The room-temperature ML-estimated forbidden gap of Tm6Zn5GeSe4S12 is 1.95 electron volts.
The room-temperature ML-estimated forbidden gap of Cs3BiBr6 is 3.01 electron volts.
The room-temperature ML-estimated forbidden gap of Y4InSbS9 (space group Aea2, orthorhombic) is 1.28 electron volts.
The room-temperature ML-estimated forbidden gap of Sm4O7 is 5.03 electron volts.
The room-temperature ML-estimated forbidden gap of Cu0.95Li0.05I is 3.22 electron volts.
The room-temperature ML-estimated forbidden gap of O4Sn4Ge19 is 0.32 electron volts.
The room-temperature ML-estimated forbidden gap of LiIn3FeTe6 is 1.07 electron volts.